| Formula | Space group | Case | Method | Surface energy [J/m2] |
|---|---|---|---|---|
| cubic MnCsCl₃ (210) surface | - | - | ML-r2SCAN+U | 0.30 |
| Ti9O8 | R-3 | (2-1-16) surface | ML-r²SCAN | 1.55 |
| NiTiMoO6 | Im-3m | (111) surface | ML-r²SCAN | 0.69 |
| Mg₅Fe₃ (111) surface | Cmmm | - | ML-r²SCAN | 1.09 |